Rough figures, taken from calculations and perturbed at random

Formula	Symmetry	System	Method	Remark	Result
w-AlN	-	nearest-neighbour configuration of one Ge atom in place of a host Al atom and the Ge-on-Al substitution	approximate HSE06	-	binding energy with pair and constituents neutral 1.55 eV
α-Al2O3	-	Ge replacing an Al atom beside C at an Al site	approximate HSE06	-	binding energy in the neutral charge state 2.08 eV
4H-SiC	-	vacant C site as a nearest neighbour of substitutional Ti on the Si site	approximate HSE06	-	binding energy (positive if they attract) (Ti_Si(0) + v_C(+1) → Ti_Si–v_C(+1)) 1.8 eV
zinc-blende SiGe	-	1NN complex of P occupying one Ge site with C occupying one Si site, an ordered alloy	approximate HSE06	C_Si–P_Ge(-1) can rearrange into a lower defect; C_Si(0) can rearrange into a lower defect	binding energy (positive if they attract) (C_Si(0) + P_Ge(+1) + 2 e⁻ → C_Si–P_Ge(-1)) -0.16 eV
silicon	-	In on Si's site next to N on Si's site	approximate HSE06	-	neutral complex dissociation energy 2.17 eV
InGaZnO4	P2/m	Hf_In-H_i complex, an ordered alloy	approximate HSE06	-	binding energy (positive if they attract) (Hf_In(+1) + H_i(+1) → Hf_In–H_i(+2)) 0.1 eV
ZrSiO4	I41/amd	substitutional Y on the Zr site with La at a site normally held by Zr as its nearest neighbour	approximate HSE06	-	neutral complex dissociation energy 0.27 eV
CuAu-I ordered InGaAs2	P-4m2	one Te atom in place of a host As atom directly beside a single Ga vacancy, an ordered alloy	approximate HSE06	v_Ga can rearrange into a lower defect	binding energy (positive if they attract) (Fermi level at the conduction band's bottom) 0.99 eV
bulk 2H-WS2	-	C_S-N_S pair	approximate HSE06	C_S–N_S(-2) has its parts in two layers	binding energy (positive if they attract) (C_S(-1) + N_S(-1) → C_S–N_S(-2)) -0.05 eV
β-Si3N4	-	silicon vacancy paired with an extra, interstitial hydrogen atom	approximate HSE06	v_Si(-4) may not be converged; v_Si can rearrange into a lower defect	energy released by the reaction v_Si(-4) + H_i(+1) → v_Si–H_i(-3) 4.87 eV
cubic Sc2O3	-	Mg_Sc substitution beside an Al_Sc substitution	approximate HSE06	-	charge-neutral pair binding energy -0.35 eV
anatase TiO2	-	Al_Ti-N_O complex	approximate HSE06	Al_Ti–N_O(+6) may not be converged	pair binding energy for a Fermi level at mid-gap 1.03 eV
monoclinic ZrO2	P21/c	1NN complex of Cl at a site normally held by O with substitutional Ta on the Zr site	approximate HSE06	the host may rearrange around Cl_O(+3)	charge-conserving binding energy for Cl_O(+3) + Ta_Zr(+1) → Cl_O–Ta_Zr(+4) -0.5 eV
HfO2	Pca21	first-neighbour pair formed by a single Mg atom replacing Hf and La substituting for Hf	approximate HSE06	-	fixed-charge binding energy for La_Hf(-1) + Mg_Hf(-2) → La_Hf–Mg_Hf(-3) -0.08 eV
zircon-type HfSiO4	-	Al on Si's site next to Ti on Hf's site	approximate HSE06	-	binding energy (positive if they attract) (Fermi level at the valence band's top) 0.43 eV
HfZrO4	Pc	single N atom replacing O immediately neighbouring the Ta_Hf substitutional defect, an ordered alloy	approximate HSE06	-	binding energy of the 0 complex 0.41 eV
wurtzite GaN	-	Si replacing a Ga atom beside a B_Ga substitution	approximate HSE06	-	binding energy (Fermi level at mid-gap) -0.32 eV
zinc-blende GaAs	-	Cu_Ga-Ga_As pair	approximate HSE06	Cu_Ga–Ga_As can rearrange into a lower defect	association energy for Cu_Ga(-1) + Ga_As(-1) → Cu_Ga–Ga_As(-2) 0.65 eV
argutite (GeO2)	-	nearest-neighbor pair of a vacancy on the O site and substitutional Sb on the Ge sublattice	approximate HSE06	-	pair binding energy at total charge +3 -1.36 eV
diamond	-	complex of Mg at a site normally held by C and a single Al atom replacing C at nearest-neighbour separation	approximate HSE06	-	binding energy evaluated at the valence band's top 3.79 eV
germanium	-	nearest-neighbour pair of a vacancy on the Ge sublattice and As on the Ge sublattice	approximate HSE06	-	complex binding energy for total charge 0 0.6 eV
alpha-quartz SiO2	-	B on Si's site next to C on Si's site	approximate HSE06	the host may rearrange around B_Si–C_Si(+1)	pair binding energy for a Fermi level at the valence band's top 0.49 eV
bulk 2H-MoS2	-	Cl_S-O_S pair	approximate HSE06	-	binding energy, neutral complex from neutral partners 0.99 eV
beta-Ga2O3	-	nearest-neighbor pair of Ti substituting for Ga and Al at a Ga site	approximate HSE06	-	binding energy (positive if they attract) (between neutral defects) 0.35 eV